ML estimates for possibly hypothetical materials (not calculations).

We ran ML-r²SCAN on Sr2PdAs2 in C2/m and found that its B0 is 56 GPa.
When Pd2Pt5In in Pbam is calculated with ML-r²SCAN, the B0 is 219 GPa.